Estimates from a network trained on simulations for known or invented materials (not calculations).

ML-r2SCAN meta-GGA predicts that ZnScAsS (R3m) has a static dielectric constant of 17.6. ML-r²SCAN and r²SCAN+rVV10 predicts that Ge2SnSe6 (C2/c) has a static dielectric constant of 10.6. ML-r²SCANh predicts that Bi2TiO5 (Cmc21) has a static dielectric constant of 32.2. ML-r2SCAN meta-GGA predicts that CaSn(PO4)2 (C2/c) has a static dielectric constant of 8.3. ML-r2SCAN meta-GGA predicts that Ca7YScCd7O17 (P-1) has a static dielectric constant of 17.1. ML-r²SCAN and r²SCAN+rVV10 gives Ga2SeS (P-6m2) a static dielectric constant of 8.6. ML-r²SCAN and HSE06 predicts that CdRuO4 (P-1) has a static dielectric constant of 15.2. ML-PBE0 predicts that ordered In0.5Al0.5BO3 (R-3) has a static dielectric constant of 8.8.